Calculated results with some random noise added

formula & symmetry & case & method & remark & result \\
\hline
w-AlN & - & Be substituting for Al paired with Ti substituting for Al & approximate HSE06 & - & binding energy (Fermi level at mid-gap) 0.78 eV \\
crystalline InGaZnO4, with Ga and Zn ordered in rows & - & Li_Zn-V_In pair & approximate HSE06 & Li_Zn–v_In can rearrange into a lower defect & reaction energy gain for Li_Zn(-1) + v_In(-2) → Li_Zn–v_In(-3) -0.4 eV \\
α-Al2O3 & - & complex of a N_O substitution and substitutional Zn on the Al sublattice & approximate HSE06 & - & pair binding energy (N_O(-1) + Zn_Al(-1) → N_O–Zn_Al(-2)) -0.87 eV \\
HfZrO4 & Pc & Mg on Hf's site next to Y on Hf's site, an ordered alloy & approximate HSE06 & Mg_Hf–Y_Hf can rearrange into a lower defect; the host may rearrange around Mg_Hf(0) & binding energy for all-neutral constituents 1.03 eV \\